ML estimates.

[ML-r2SCAN+rVV10 with HSE06 band edges] orthorhombic Cr3C2 (100) deposited on orthorhombic Sc2S3 (111) (remark: this method failed a lab check): barrier height ΦBn = 0.24 eV
[ML-r2SCAN+rVV10 with HSE06 band edges] TaN (10-11) (P-62m) deposited on rhombohedral AlF3 (11-20) (remark: this method failed a lab check): barrier height ΦBn = 3.12 eV
[ML-r2SCAN+rVV10 with HSE06 band edges] trigonal HfTe2 (0001) deposited on B3 AlSb (111)B, lattice match 3 (remark: this method failed a lab check): barrier height ΦBn = 1.53 eV
[ML-r2SCAN+rVV10 with HSE06 band edges] cubic LaSn3 (100) deposited on β-BaO2H2 (10-1) (remark: this method failed a lab check): barrier height ΦBn = 1.82 eV
[ML-r2SCAN+rVV10 with HSE06 band edges] tetragonal TiSb2 (101) deposited on monoclinic ScTaO4 (11-1) (remark: this method failed a lab check): barrier height ΦBn = 1.31 eV
[ML-r2SCAN+rVV10 with HSE06 band edges] I4/mmm TiAl3(101) on P-1 HfZrO4(001) [baddeleyite (001)] (remark: this method failed a lab check): barrier height ΦBn = 1.00 eV
[ML-r2SCAN+rVV10 with HSE06 band edges] tetragonal CuAl2 (211) deposited on cubic MgSe2 (100) (remark: this method failed a lab check): barrier height ΦBn = 1.69 eV
[ML-r2SCAN+rVV10 with HSE06 band edges] B1 LaBi (100) deposited on SiO2 (101) (I-42d) (remark: this method failed a lab check): barrier height ΦBn = 2.71 eV
[ML-r2SCAN+rVV10 with HSE06 band edges] Fm-3m TiN(100) on Fm-3m Li2S(111) (remark: this method failed a lab check): barrier height ΦBn = 1.39 eV
[ML-r2SCAN+rVV10 with HSE06 band edges] P-3m1 PdTe2(0001) on I4/mmm Ca2ZnN2(001) (remark: this method failed a lab check): barrier height ΦBn = 1.28 eV
[ML-r2SCAN+rVV10 with HSE06 band edges] Pm-3m YAg(110) on Cc Cu2SnS3(010) (remark: this method failed a lab check): barrier height ΦBn = -0.16 eV
[ML-r2SCAN+rVV10 with HSE06 band edges] orthorhombic ScSi (001) deposited on orthorhombic SrSnO3 (001), lattice match 2 (remark: this method failed a lab check): barrier height ΦBn = -0.21 eV
[ML-r2SCAN+rVV10 with HSE06 band edges] hexagonal Nb2GaC (0001) deposited on trigonal HfS2 (0001) (remark: this method failed a lab check): barrier height ΦBn = 0.20 eV
[ML-r2SCAN+rVV10 with HSE06 band edges] face-centered cubic Au (111) deposited on monoclinic AlGa3N4 (010) [wurtzite (11-20)] (remark: this method failed a lab check): barrier height ΦBn = 1.75 eV
[ML-r2SCAN+rVV10 with HSE06 band edges] Pm-3m LaMg(100) on Fd-3m La2Hf2O7(110) (remark: this method failed a lab check): barrier height ΦBn = 1.24 eV
[ML-r2SCAN+rVV10 with HSE06 band edges] P4/mmm MnIr(101) on Pnma LaBO3(100), fit 3 (remark: this method failed a lab check): barrier height ΦBn = 3.00 eV